1. KLiTlBi (space group R3m): ML-r2SCAN+rVV10 electron effective mass m<sub>e</sub>* along the c direction 0.45 m_e
2. Y<sub>2</sub>MgSe<sub>4</sub> (space group Fd-3m), interstitial H (H<sub>i</sub>), at the defect's most favorable μ limit: ML-r2SCAN+rVV10 with HSE06 band edges (remark: further charges may be stable) defect formation energy ΔH<sub>D</sub>,q (q = +1, E<sub>F</sub> = E<sub>V</sub>) 0.45 eV
3. Cu<sub>2</sub>ZrSeO<sub>2</sub> (space group C2/m): ML-HSE06 hybrid DFT estimated energy gap including spin-orbit interaction 1.97 eV
4. Ca4Ti12Sb18Ir15Au (space group I-4): ML-r2SCAN meta-GGA Poisson ratio 0.317
5. Pb(001) on Li2SiO3(100) (lithium metasilicate structure): ML-r2SCAN+rVV10 (remark: this method failed a lab check) metal–substrate work of adhesion W<sub>a</sub> (not exceeding 2σ_metal) 0.277 J/m2
6. RbInBr<sub>2</sub>F<sub>2</sub> (space group P4/mmm): ML-r2SCAN+rVV10 shifted to the HSE06 gap direct absorption onset at α = 1 μm⁻¹ 4.48 eV
7. NbFe<sub>4</sub>Mn<sub>3</sub> (space group P4/mmm): ML-r2SCAN meta-GGA spectral reflectance R(λ) at 633 nm 58.1 %
8. Sc<sub>5</sub>Co<sub>2</sub>Pt (space group I4/mcm): ML-r2SCAN meta-GGA estimated energy gap including spin-orbit interaction 0.00 eV
9. Fr<sub>3</sub>Ca<sub>2</sub>SrF<sub>9</sub> (space group P-3m1): ML-r2SCAN shifted to the HSE06 gap Abbe number (ν<sub>d</sub>) 88
10. KThAu2Se6 (space group P21/c): ML-r2SCAN+rVV10 energy separation to the next conduction band 0.02 eV
11. Zr3Ti3Ge3N2 (space group P3m1): ML-r2SCAN meta-GGA elastic anisotropy index Aᵁ 0.63
12. LiSrCuGeSe<sub>4</sub> (space group I-4): ML-r2SCAN with spin–orbit coupling spin-splitting parameter α of the conduction band 0.0722 eV Å
13. NaMn<sub>15</sub>Co<sub>2</sub>Si<sub>7</sub> (space group P4): ML-r2SCAN meta-GGA second-order elastic constant C<sub>33</sub> 152 GPa
14. Pd(111) on N-ended Ta2N(0001) (ε-Fe2N structure): ML-r2SCAN+rVV10 interlayer distance at the interface 1.71 Å
15. ordered PtAl<sub>0.5</sub>Ga<sub>0.5</sub> (space group Fm-3m): ML-r2SCAN meta-GGA Young's modulus E 73 GPa
16. LaCoCrO<sub>6</sub> (space group P312): ML-r2SCAN+U peak electromechanical coupling k² of the shear thickness mode 4.2 %
17. Mg<sub>2</sub>Ir (space group I4/mmm): ML-r2SCAN meta-GGA reflection dip wavelength λ<sub>dip</sub> 414 nm
18. NiPdSb (space group P4/nmm): ML-r2SCAN meta-GGA unscreened Drude plasma energy 5.50 eV
19. GdHo<sub>3</sub>GaGe<sub>3</sub>Au<sub>4</sub> (space group R3): ML-r2SCAN meta-GGA interband ε<sub>2</sub> at 1 eV 23.4
20. TiNb<sub>2</sub>O<sub>9</sub> (space group Cmc2<sub>1</sub>): ML-r2SCAN+U+rVV10 shifted to the HSE06 gap Abbe number (ν<sub>d</sub>) 21.1
21. VRu<sub>5</sub>Pt<sub>6</sub> (space group Immm): ML-r2SCAN meta-GGA magnetisation μ<sub>0M</sub> 0.082 T
22. NiMo<sub>2</sub>O<sub>2</sub>(AsO<sub>4</sub>)<sub>2</sub> (space group Pm): ML-r2SCAN+U paramagnetic Curie–Weiss temperature -8 K
23. EuCrP<sub>2</sub>S<sub>7</sub> (space group P-1): ML-r2SCAN+U energy separation to the next conduction band of the same spin 0.03 eV
24. Ge3O3N2 (space group Cm): ML-r2SCAN meta-GGA hole polaron binding energy 264 meV
25. Ti2Rh3Pt3 (space group Pmmm): ML-r2SCAN meta-GGA rms electron group velocity at E<sub>F</sub> 4.80 ×10⁵ m/s
26. Sc<sub>10</sub>Al<sub>4</sub>CoIrAu<sub>4</sub> (space group P4/mmm): ML-r2SCAN meta-GGA magnetisation μ<sub>0M</sub> 0.024 T
27. ScMoO2 (space group R-3m): ML-r2SCAN+U volume 12.6 A^3/atom
28. Sc<sub>6</sub>In<sub>2</sub>N<sub>5</sub> (space group P6<sub>3</sub>/mmc): ML-r2SCAN meta-GGA real permittivity ε′ at 633 nm -0.2
29. Hf4C2SO (space group I4/mmm), neutral Hf vacancy, Hf-rich: ML-r2SCAN meta-GGA total moment difference (final − initial) 0.00 Bohr magnetons
30. Fe<sub>2</sub>PdAg<sub>2</sub> (space group C2/m): ML-r2SCAN meta-GGA interband ε<sub>2</sub> at 0.5 eV 56
31. BaScIn<sub>8</sub>Pd<sub>2</sub> (space group I4mm): ML-r2SCAN meta-GGA mean acoustic wave velocity 2.15 km s⁻¹
32. IrInSi<sub>3</sub>P<sub>4</sub> (space group P1): ML-r2SCAN meta-GGA m<sub>dh</sub>* 1.29 m_e